Estimates for ideal, clean interfaces

With ML-estimated r2SCAN+rVV10, we obtain for P42/mnm TaO2(110) on I4/mmm Pt2Si(112) a work of separation of 1.5 J/m².